These calculated values have been blurred a little, so none is exact.

Here the binding energy (positive if they attract) (C_N(-1) + Mg_B(-1) → C_N–Mg_B(-2)) for the complex formed by a substitutional C impurity at the N site and a substitutional Mg impurity at the B site (C_N–Mg_B) in h-boron nitride (remark: C_N–Mg_B(-2) has rearranged away from the named sites) is given by approximate r2SCAN as about 0.9 eV.
For the Ga_Si defect coordinated to 1 Ge and 3 Si at site 1 in plane 3 of Si0.5Ge0.5/a-Ti0.33(Si,Ge)0.67 junction sample 3, approximate r²SCAN (VASP, unrelaxed) gives the shift of the electron barrier as about 0.7 eV.
Density functional theory with approximate r2SCAN puts the binding energy (positive if they attract) (Zn_Al(-1) + Zr_Al(+1) → Zn_Al–Zr_Al(0)) for Zn on Al's site next to Zr on Al's site in alpha-Al2O3 (R-3c) at about 0.80 eV.
According to approximate HSE06, the transition level below conduction band (-2/-3) for the complex formed by a substitutional Hf impurity at the Al site and an Al vacancy (Hf_Al–V_Al) in sapphire (aluminium oxide) equals 0.5 eV.
In the case of CaSi3 on amorphous HfO2 (remark: a learned potential made the glass), the unrelaxed work of separation from approximate r2SCAN is 1.69 J/m².
For the complex formed by substitutional Sn and Na in an interstitial position (Sn_Si–Na_i) in Si (elemental silicon), the approximate HSE06 binding energy (positive if they attract) (between neutral defects) is about 0.15 eV.
With exchange and correlation described by approximate PBE0, the binding energy (positive if they attract) (Ge_Zr(0) + O_i(+2) → Ge_Zr–O_i(+2)) for the complex formed by a substitutional Ge impurity at the Zr site and an O interstitial (Ge_Zr–O_i) in monoclinic zirconium oxide is about 0.60 eV.
